Estimates for ideal, clean interfaces

Compound; Functional; Remark; Ideal work of separation [J/m²]
HfRu (100) [Pm-3m]/bismuth triiodide (0001) [R-3] interface; estimated r2SCAN+rVV10; this method failed a lab check: work of separation; 1.74
ThGe (100) [Fm-3m]/gold(I) bromide (001) [P42/ncm] interface; estimated r2SCAN+rVV10; this method failed a lab check: work of separation; 0.56
copper diselenide (010) [Pnnm]/titanium monoboride (001) [Pnma] interface; estimated r2SCAN+rVV10; -; 3.26
tantalum monoboride (010) [Cmcm]/alumina (100) [C2/m] interface; estimated r2SCAN+rVV10; this method failed a lab check: work of separation; 1.28
aluminum (110) [Fm-3m]/lead zirconate (001) [Pbam] interface; estimated r2SCAN+rVV10; this method failed a lab check: work of separation; 1.37
NbIr (100) [P4/mmm]/gallium arsenide (100) [F-43m] interface; estimated r2SCAN+rVV10; this method failed a lab check: work of separation; 3.17
P4/mmm MnPd(001) on I-42d CaGeN2(001); estimated r2SCAN+rVV10; this method failed a lab check: work of separation; 2.94
nickel (100) [Fm-3m]/CuPN2 (101) [I-42d] interface; estimated r2SCAN+rVV10; this method failed a lab check: work of separation; 2.26